These calculated values have been blurred a little, so none is exact

formula & symmetry & case & theory & remark & result \\
\hline
monoclinic ZrO2 & - & germanium in place of one zirconium atom next to a fluorine atom at an interstitial site & approximate HSE06 & Ge_Zr–F_i can rearrange into a lower defect & -1/-3 charge-state transition energy above the VBM 3.69 eV \\
4H-SiC & P63mc & As occupying one Si site and a single Si vacancy side by side & approximate HSE06 & As_Si–v_Si can rearrange into a lower defect; v_Si(-4) may not be converged; v_Si can rearrange into a lower defect & energy released by the reaction As_Si(+1) + v_Si(-4) → As_Si–v_Si(-3) 1.9 eV \\
α-quartz SiO2 & - & N on O's site next to S on O's site & approximate HSE06 & - & +1/0 level relative to the VBM 3.44 eV \\
polar orthorhombic HfO2 & - & Y replacing a Hf atom beside substitutional Sc on the Hf sublattice & approximate HSE06 & the host may rearrange around Sc_Hf–Y_Hf(+1); a lower state of Sc_Hf–Y_Hf(+1) may be missing; the host may rearrange around Sc_Hf(+1); the host may rearrange around Y_Hf(+1) & binding energy for E_F pinned at the host's own trapped hole's level 0.86 eV \\
hexagonal La2O3 & - & vacancy on the La site & approximate HSE06 & the host may rearrange around v_La(-1) & E(-1/-3) − E_VBM 1.3 eV \\
HfZrO4 & Pc & complex of the Y_Hf substitutional defect and the Ga_Hf substitutional defect at nearest-neighbour separation, an ordered alloy & approximate HSE06 & - & charge-conserving binding energy for Ga_Hf(0) + Y_Hf(-1) → Ga_Hf–Y_Hf(-1) -0.03 eV \\
C & Fd-3m & As occupying one C site in the first coordination shell of As on the C sublattice & approximate HSE06 & - & stabilization energy of the pair in As_C(+1) + As_C(+1) → As_C–As_C(+2) -2.83 eV \\
2H-MoS2 & P63/mmc & substitutional W on the Mo site immediately neighbouring a vacancy on the Mo sublattice & approximate HSE06 & - & binding energy (positive if they attract) (between neutral defects) -0.56 eV \\